Estimated by a model fitted to DFT

{"compound": "ZnTe", "system": "H in interstitial configuration [+1], zinc-blende", "method": "ML-r2SCAN", "migration barrier [eV]": 0.48}
{"compound": "θ-Al2O3", "system": "Re on the Al site paired with a Al vacancy [-2]", "method": "ML-predicted r2SCAN", "migration barrier [eV]": 2.93}
{"compound": "Y2O3", "system": "Nb on interstitial sites with charge +2, bixbyite", "method": "estimated r2SCAN", "kinetic barrier to long-range diffusion [eV]": 2.19}
{"compound": "ZnS", "space_group": "F-43m", "system": "interstitial W diffusion, zinc-blende, charge +4", "method": "ML-estimated r2SCAN", "migration barrier [eV]": 1.48}
{"compound": "HfSiO4", "system": "interstitial Co atoms in charge state +3, zircon-type", "method": "ML-estimated r2SCAN", "migration barrier [eV]": 1.04}
{"compound": "BN", "space_group": "F-43m", "system": "diffusing Au interstitials with charge -1, zinc-blende", "method": "ML-HSE06", "migration enthalpy [eV]": 2.43}
{"compound": "ZnO", "system": "F interstitial [+1], wurtzite", "method": "ML-estimated r2SCAN", "long-range migration barrier [eV]": 1.44}
{"compound": "AlAs", "space_group": "F-43m", "system": "Si migration by the interstitial mechanism, zinc-blende, charge +2", "method": "surrogate HSE06", "hopping barrier for long-range diffusion [eV]": 1.17}
{"compound": "zircon-type ZrSiO4", "system": "interstitial vanadium diffusion, q = +2", "method": "surrogate r2SCAN", "migration barrier [eV]": 0.55}
{"compound": "SnO2", "system": "Re in interstitial configuration [+5], rutile", "method": "estimated r2SCAN", "migration enthalpy [eV]": 1.59}
{"compound": "β-Si3N4", "system": "diffusing P interstitials with charge 0", "method": "ML-estimated r2SCAN", "hopping barrier for long-range diffusion [eV]": 0.69}
{"compound": "rock-salt MgO", "system": "interstitial Ti with charge +3", "method": "ML-estimated r2SCAN", "migration barrier [eV]": 1.51}
{"compound": "SiC", "space_group": "F-43m", "system": "Mo(i) with charge +3, 3C", "method": "estimated HSE06", "hopping barrier for long-range diffusion [eV]": 2.71}
{"compound": "rhombohedral YOF", "system": "P interstitial in the +3 charge state", "method": "ML-estimated HSE06", "migration barrier [eV]": 1.59}
{"compound": "ZrO2", "space_group": "P42/nmc", "system": "He on interstitial sites with charge 0, tetragonal", "method": "estimated HSE06", "kinetic barrier to long-range diffusion [eV]": 1.28}
{"compound": "Ge", "space_group": "Fd-3m", "system": "Se on Ge moving with a neighbouring V_Ge [-2], diamond-cubic", "method": "ML-predicted HSE06", "hopping barrier for long-range diffusion [eV]": 1.33}
{"compound": "quartz-type GeO2", "system": "P atom at an interstitial site in charge state +1", "method": "ML-r2SCAN", "rate-limiting migration barrier [eV]": 1.36}
{"compound": "bixbyite Sc2O3", "system": "vacancy-mediated Hf_Sc (V_Sc partner) in charge state -2", "method": "ML-r2SCAN", "activation energy for migration [eV]": 3.29}
{"compound": "Y3Al5O12", "space_group": "Ia-3d", "system": "interstitial As, q = +1, garnet", "method": "ML-r2SCAN", "diffusion barrier [eV]": 0.7}
{"compound": "AlN", "space_group": "P63mc", "system": "rhenium migration by the vacancy mechanism, wurtzite, on Al's site, paired with a vacancy of Al, charge +1", "method": "estimated r2SCAN", "migration energy [eV]": 3.13}
{"compound": "ZnSe", "space_group": "F-43m", "system": "vacancy-mediated Sr_Zn (V_Zn partner) in charge state -2, zinc-blende", "method": "ML-predicted HSE06", "long-range migration barrier [eV]": 1.78}
{"compound": "SiGe", "system": "mobile interstitial Co in the +2 charge state, ordered zinc-blende", "method": "surrogate HSE06", "hopping barrier for long-range diffusion [eV]": 0.67}
{"compound": "CdTe", "space_group": "F-43m", "system": "interstitial Co atoms carrying total charge +1, zinc-blende", "method": "ML-r2SCAN", "diffusion barrier [eV]": 0.42}
{"compound": "LaAlO3", "space_group": "R-3c", "system": "Co migration by the interstitial mechanism, rhombohedral, charge 0", "method": "ML-predicted r2SCAN", "migration enthalpy [eV]": 1.49}